Estimates for ideal, clean interfaces

When Pm-3m ScAl3(100) on I4/mcm Hf2Si(211) is calculated with surrogate r2SCAN+rVV10, the work of interfacial separation is 3 J/m².
When Fd-3m ScNi2(110) on P6/mmm SrPd5(0001) is calculated with surrogate r2SCAN+rVV10, the work of interfacial separation is 4.3 J/m².
When the CaCd2Sb2 (0001)/RbLuSe2 (10-11) interface is calculated with surrogate r2SCAN+rVV10, the work of interfacial separation is 0.4 J/m².
When the Tm (10-11)/Nb2AlC (0001) interface is calculated with surrogate r2SCAN+rVV10, the work of interfacial separation is 3.5 J/m².
We ran surrogate r2SCAN+rVV10 on the MoC (11-20)/Ta (100) interface and found that its work of interfacial separation is 4.9 J/m².
When P-3m1 Ni2In3(10-10) on Fm-3m Cu(100) is calculated with surrogate r2SCAN+rVV10, the work of interfacial separation is 2.6 J/m².
When the TmIn3 (110)/ZrB12 (110) interface is calculated with surrogate r2SCAN+rVV10, the work of interfacial separation is 2.6 J/m².
When the B6As (10-11)/ScPtSb (110) interface is calculated with surrogate r2SCAN+rVV10, the work of interfacial separation is 2.4 J/m².